Surrogate-model predictions

## P42/mnm IrO2(100) on I4/mmm In(001)
surrogate r2SCAN+rVV10 results
separation work: 2.4 J m⁻²

## CoSi(100)/RbIO3(11-20)
surrogate r2SCAN+rVV10 results
remark: this method failed a lab check: work of separation
separation work: 1.8 J m⁻²